Estimated by a model fitted to DFT

ML-r2SCAN+rVV10 predicts that ZrSe2 (0001)/RbLuO2 (10-14) has a separation work of 0.49 J/m2.